# Surrogate-model predictions for known or invented materials (not first-principles results)

With ML-r2SCAN+rVV10, we obtain for the CdP<sub>4</sub>Te<sub>2</sub> (101) surface (Pnma) (from the bulk band edges) a VBM depth below vacuum of 5.1 eV. Calculations on the BaY<sub>2</sub>RhO<sub>6</sub> (010) surface (P2<sub>1</sub>/c) (from the bulk band edges) with ML-HSE06 yield a VBM depth below vacuum of 4.9 eV. With ML-HSE06, we obtain for the Nd<sub>2</sub>W<sub>4</sub>O<sub>15</sub> (010) surface (P-1) (from the bulk band edges) (remark: 4f levels left out) a VBM depth below vacuum of 8.8 eV. Calculations on the Mg<sub>3</sub>Ti<sub>2</sub>O<sub>7</sub> (001) surface (P-1) (from the bulk band edges) with ML-r2SCAN yield a VBM depth below vacuum of 6.7 eV. Calculations on the (021) surface of RbTmCdS3 (Cmcm) (from the bulk band edges) with ML-r2SCAN+rVV10 (remark: 4f levels left out) yield a VBM depth below vacuum of 5.3 eV. Calculations on the C<sub>15</sub>H<sub>11</sub>N<sub>3</sub>O<sub>4</sub>S (001) surface (P2<sub>1</sub>) (from the bulk band edges) with ML-r2SCAN yield a VBM depth below vacuum of 5.8 eV. With ML-r2SCAN, we obtain for the CaMnOSe (130) surface (Cmc2<sub>1</sub>) (from the bulk band edges) a VBM depth below vacuum of 4.6 eV. Calculations on the PbS<sub>2</sub> (100) surface (P2<sub>1</sub>/c) (from the bulk band edges) with ML-r2SCAN yield a VBM depth below vacuum of 4.9 eV. Calculations on the Ba<sub>2</sub>GeVO<sub>6</sub> (111) surface (P2<sub>1</sub>/c) (from the bulk band edges) with ML-r2SCAN+U yield a VBM depth below vacuum of 4.8 eV. With ML-r2SCAN+U, we obtain for the SrCoF<sub>4</sub> (112) surface (I4/mcm) (from the bulk band edges) a VBM depth below vacuum of 6.7 eV. Calculations on the SrB<sub>2</sub>O<sub>4</sub> (010) surface (P2<sub>1</sub>/c) (from the bulk band edges) with ML-r2SCAN yield a VBM depth below vacuum of 6.6 eV. Calculations on the GdOI (112) surface (P4/nmm) (from the bulk band edges) with ML-r2SCAN+rVV10 yield a VBM depth below vacuum of 6.0 eV. With ML-HSE06, we obtain for the (100) surface of Cd2Sn2As3P (C2) (from the bulk band edges) a VBM depth below vacuum of 5.3 eV. With ML-HSE06, we obtain for the BaSe<sub>2</sub> (10-1) surface (P2<sub>1</sub>/c) (from the bulk band edges) a VBM depth below vacuum of 4.7 eV. With ML-HSE06, we obtain for the Rb<sub>3</sub>ReO<sub>5</sub> (10-11) surface (P-3) (from the bulk band edges) a VBM depth below vacuum of 5.1 eV. Calculations on the MgC<sub>12</sub>N<sub>2</sub>H<sub>10</sub>Br<sub>2</sub> (100) surface (P-1) (from the bulk band edges) with ML-HSE06 yield a VBM depth below vacuum of 6.5 eV. Calculations on the C<sub>18</sub>H<sub>17</sub>IO<sub>3</sub> (102) surface (P2<sub>1</sub>) (from the bulk band edges) with ML-HSE06 yield a VBM depth below vacuum of 6.0 eV. With ML-r2SCAN, we obtain for the BiFeO<sub>3</sub> (011) surface (Pcca) (from the bulk band edges) a VBM depth below vacuum of 5.6 eV. Calculations on the Mg<sub>2</sub>AuGaSe<sub>4</sub> (001) surface (I-42m) (from the bulk band edges) with ML-r2SCAN+rVV10 yield a VBM depth below vacuum of 6.5 eV. Calculations on the (001) surface of Ba3HfSe5 (P4/ncc) (from the bulk band edges) with ML-r2SCAN+rVV10 yield a VBM depth below vacuum of 4.3 eV. With ML-r2SCAN+U+rVV10, we obtain for the ordered MnI<sub>0.5</sub>Br<sub>0.5</sub>Cl (11-20) surface (R3m) (from the bulk band edges) a VBM depth below vacuum of 6.4 eV. With ML-HSE06, we obtain for the (100) surface of Fe2WO6 (P42/mnm) (from the bulk band edges) a VBM depth below vacuum of 8.8 eV. Calculations on the SbF<sub>3</sub> (011) surface (Pnma) (from the bulk band edges) with ML-r2SCAN yield a VBM depth below vacuum of 7.7 eV. Calculations on the BaTi<sub>2</sub>(AsO<sub>4</sub>)<sub>2</sub> (12-32) surface (R-3) (from the bulk band edges) with ML-HSE06 yield a VBM depth below vacuum of 6.9 eV. With ML-HSE06, we obtain for the (01-12) surface of Co2O3 (R-3c) (from the bulk band edges) a VBM depth below vacuum of 7.1 eV. With ML-HSE06, we obtain for the (001) surface of AlB12C6N10 (Amm2) (from the bulk band edges) a VBM depth below vacuum of 5.4 eV. Calculations on the FrSO<sub>3</sub>F (010) surface (P2<sub>1</sub>/c) (from the bulk band edges) with ML-HSE06 yield a VBM depth below vacuum of 8.2 eV. With ML-r2SCAN, we obtain for the NiAl<sub>3</sub>SiN<sub>5</sub> (110) surface (P222<sub>1</sub>) (from the bulk band edges) a VBM depth below vacuum of 5.0 eV. Calculations on the K<sub>3</sub>Si<sub>2</sub>AgSe<sub>2</sub>S<sub>4</sub> (100) surface (I-4m2) (from the bulk band edges) with ML-HSE06 yield a VBM depth below vacuum of 5.8 eV. With ML-HSE06, we obtain for the Ca(H<sub>2</sub>PO<sub>2</sub>)<sub>2</sub> (10-1) surface (C2/c) (from the bulk band edges) a VBM depth below vacuum of 7.8 eV. Calculations on the (0001) surface of PbBi2Se4 (R-3m) (from the bulk band edges) with ML-HSE06 yield a VBM depth below vacuum of 5.9 eV. With ML-HSE06, we obtain for the (211) surface of Sr2B2O5 (P21/c) (from the bulk band edges) a VBM depth below vacuum of 6.5 eV.